ErHSe (P-6m2); ML-r2SCAN+rVV10; effective mass of holes 0.28 m_e
a-In0.52Ge0.48O1.74; ML-r2SCAN+rVV10 (remark: a learned potential made the glass); E 91 GPa
CuMgGe2O6 (C2/c); ML-HSE06; predicted E_gap 3.7 eV
NaCeSe2 (R-3m); ML-r2SCAN+rVV10; incompressibility 39 GPa